These calculated values have been blurred a little, so none is exact

crystal, case, method, remark, E(+1/0) − E_VBM [eV]
baddeleyite-type HfO2, Ba substituting for Hf, approximate HSE06, the host may rearrange around Ba_Hf(+1); a lower state of Ba_Hf(+1) may be missing; the host may rearrange around Ba_Hf(0), 0.99